MnAg2RuF10 in C2/c
functional: ML-r2SCAN+rVV10 and HSE06
static εr: 6.8

C12H18CaN10O10P2 in P-1
functional: ML-r2SCAN+rVV10
conduction-band effective mass: 11.9 m₀

SiP2 in P21/c
functional: ML-r2SCAN meta-GGA
static εr: 9.1

Hf3Zr2Pt2 in C2/m, (001) surface
functional: ML-r2SCAN meta-GGA
workfunction: 3.66 eV

monolayer MoSe2 on Hf(0001)
functional: ML-r2SCAN+rVV10
unrelaxed separation energy per unit area: 2.11 J m⁻²

Y3ThGe3 in R3c
functional: ML-r2SCAN meta-GGA
bulk modulus B0: 75 GPa

Nb4AgC2 (001) surface in Cmcm
functional: ML-RPBE
DFT (RPBE) adsorption energy for N*: -2.17 eV

MgZn3S4 (114) surface in P-4m2
functional: ML-r2SCAN+D4
VBM depth below vacuum: 6.43 eV

Cs4Zn3F10 in Cmce
functional: ML-r2SCAN meta-GGA
predicted bandgap: 5.55 eV

Ba2CoMnO6 in Fm-3m
functional: ML-r2SCAN meta-GGA
G: 85 GPa

amorphous Zn0.65Al0.2Ge0.15O1.25
functional: ML-r2SCAN meta-GGA
remark: a learned potential made the glass
DC dielectric constant: 10.9

Li4GeO4 in Cmcm, substitutional zinc on the lithium site
functional: ML-r2SCAN with HSE06 band edges
remark: further charges may be stable
charge-state transition level (0/-) referenced to the VBM: 5.45 eV

NdSc2O4H in C2/c, (11-3) surface, from the bulk band edges
functional: ML-HSE06 hybrid DFT
remark: 4f levels left out
VBM depth below vacuum: 6.43 eV

Cs3AcTa2O8 in P-3m1
functional: ML-r2SCAN meta-GGA
predicted bandgap: 4.93 eV

TmSb2O4I in P4/mmm
functional: ML-r2SCAN meta-GGA
remark: without LO-TO splitting
top zone-centre optical mode: 594 1/cm

Ag6As2Se in P4/nmm
functional: ML-r2SCAN meta-GGA
predicted bandgap: 0.00 eV

P-421m BaS3(001) on I-42m Cu2ZnSiTe4(001)
functional: ML-r2SCAN+rVV10 with HSE06 band edges
barrier height for holes going from the film to the substrate: -1.75 eV

Mg2AgB3 in Cmcm
functional: ML-r2SCAN meta-GGA
electrical resistivity at 300 K: 10.1 micro-ohm cm

La11Si15CSe in P6/mmm
functional: ML-r2SCAN meta-GGA
formation energy from the elements: -0.86 eV/atom

Ca2ScTe in R-3m
functional: ML-r2SCAN+rVV10
bare plasma frequency ωpl: 1.80 eV

GaP in P63mc, neutral vacancy on the gallium sublattice, Ga-rich growth conditions
functional: ML-r2SCAN meta-GGA
E_f: 4.69 eV

ScIn4Tc3IrPd in I4mm, indium hopping between interstitial positions, path: the easiest
functional: ML-r2SCAN on a learned potential's paths
migration barrier: 0.37 eV

Si0.40625Ge0.59375/Si0.125Ge0.875 interface, (110) orientation, at the in-plane lattice constant of GaAs
functional: ML-HSE06 with spin–orbit coupling
remark: this method failed a lab check
barrier height for holes going from the first layer to the second layer: -0.18 eV

Hf5Si4 in R-3m, (10-14) surface
functional: ML-r2SCAN meta-GGA
surface formation energy: 2.02 J m⁻²